Machine-learning estimates.

| Crystal | Symmetry | System | Theory | Remark | Result |
|---|---|---|---|---|---|
| Y2Si2O7(110) (C2/m) covered by PrPt2(111) (Fd-3m) | - | - | ML-r2SCAN+rVV10 | this method failed a lab check | work of separation 1.47 J/m² |
| In–Mg–B–O glass (18.3 at.% In, 18.3 at.% Mg, 7 at.% B and 56.3 at.% O) | - | - | ML-r2SCAN+rVV10 | a learned potential made the glass | formation energy -2.32 eV/atom |
| NiSiTe glass (atomic ratio Ni:Si:Te = 41:49:10) | - | - | ML-r2SCAN meta-GGA | a learned potential made the glass; the modulus is about 15% above a fully relaxed glass's | Young's modulus 98 GPa |
| LaNi4Sn12 | Im-3, cubic | - | ML-DFT (PBEsol) | - | formation energy -0.26 eV/atom |
| TlGaTe2 | I-42d, tetragonal | Ir at the Te position | ML-HSE06 hybrid DFT | further charges may be stable | transition level above valence band (0/-1) 0.32 eV |
| amorphous Si50Al42Mg4Ta4 oxide | - | - | ML-r2SCAN meta-GGA | a learned potential made the glass | formation energy -2.98 eV/atom |
| C10H12O3 | P21 | - | ML-r2SCAN+rVV10 | - | formation energy -0.26 eV/atom |
| C14H18Br2N2S2 | P-1, triclinic | - | ML-r2SCAN+rVV10 | - | hole mass 6.0 m_e |
| MgCd3Hg8Te8S4 | Cm, monoclinic | - | ML-r2SCAN meta-GGA | - | phonon-limited resistivity at 300 K 77 μΩ cm |
| Ti3Pt on ZnSe(001) | - | - | ML-r2SCAN with HSE06 band edges | this method failed a lab check | electron barrier 1.02 eV |
| film of MgMoN2(0001) (P6_3/mmc) on Pb2ZrTiO6(110) (I4mm) [perovskite (100)] | - | - | ML-r2SCAN+rVV10 with HSE06 band edges | - | valence offset (film less substrate) 3.23 eV |
| InAs0.9375Sb0.0625–In0.5Ga0.5P heterointerface on a (001) InP substrate | - | - | ML-HSE06 + spin-orbit coupling | this method failed a lab check | electron barrier from the first layer into the second 0.66 eV |
| AlPSe2S2 | P2_1, monoclinic | - | ML-r2SCAN+rVV10 | - | mean electron effective mass 1.06 m_e |
| ZrTiN2 | P63/mmc | (10-11) surface | ML-r2SCAN meta-GGA | - | surface energy 2.11 J/m2 |
| Pd3InSnSe2 | R-3m | - | ML-r2SCAN+rVV10 | - | bulk modulus 82 GPa |
| SrZr(AsO4)2 | P-1 | Pr on Sr's site, in the growth that favours it most | ML-r2SCAN with HSE06 band edges | further charges may be stable | formation energy with Fermi level in mid gap 0.25 eV |
| buetschliite-type K2Mn(SeO3)2 | - | - | ML-r2SCAN+U | - | predicted band gap 3.77 eV |
| LiSPtSn | P21/m | - | ML-r2SCAN+rVV10 | - | bulk modulus 71 GPa |
| YGa2 on SiGe(110) | - | - | ML-r2SCAN with HSE06 band edges | this method failed a lab check | electron barrier 0.59 eV |
| PuThCu4Br12 | P21/c | - | ML-r2SCAN+U+rVV10 | - | formation energy -1.15 eV/atom |
| Y4GaSi3 | Pmm2 | - | ML-r2SCAN meta-GGA | - | plasma frequency 3.35 eV |
| CsPbVSe4 | P-1, triclinic | - | ML-r2SCAN meta-GGA | - | mean electron effective mass 3.8 m_e |
| In0.4375Ga0.5625As0.9375Sb0.0625–AlP0.125Sb0.875 heterointerface on a (001) InP0.75Sb0.25 substrate | - | - | ML-HSE06 + spin-orbit coupling | this method failed a lab check | electron barrier from the first layer into the second 1.14 eV |
| CaC2 | Cmcm, orthorhombic | (Ca_C + C_Ca) defect complex, charge: 0 | ML-r2SCAN meta-GGA | - | energy to exchange two nearby atoms 6.05 eV |
| TlAg2ScF6 | R-3, rhombohedral | - | ML-r2SCAN meta-GGA | - | mean electron effective mass 0.76 m_e |
| TiZn2 on 4H-SiC(000-1) | - | - | ML-r2SCAN meta-GGA | - | interface energy 1.18 J/m² |
| Ni12In6TaTe12 | P-1, triclinic | - | ML-HSE06 hybrid DFT | - | predicted band gap 0.00 eV |
| bcc Cu | - | isolated Ga impurity | ML-r2SCAN meta-GGA | - | heat of solution from its element -0.44 eV |
| Al11O15N | P1 | Ga on O's site | ML-r2SCAN with HSE06 band edges | further charges may be stable | transition level above valence band (0/-1) 4.15 eV |
| La–Ta–Ga–O glass (14.5 at.% La, 11.3 at.% Ta, 9.6 at.% Ga and 64.5 at.% O) | - | - | ML-HSE06 hybrid DFT | a learned potential made the glass | predicted gap with tail states 5.04 eV |
| CdGeSbP | Cc, monoclinic | - | ML-r2SCAN meta-GGA | - | mean lattice thermal conductivity with one isotope of each element at 300 K by the Boltzmann equation in r2SCAN 6.8 W/(m K) |
| Ca2Zr3O8 | C2/m, monoclinic | Nb at the Zr position | ML-HSE06 hybrid DFT | further charges may be stable | transition level above valence band (+1/0) 4.05 eV |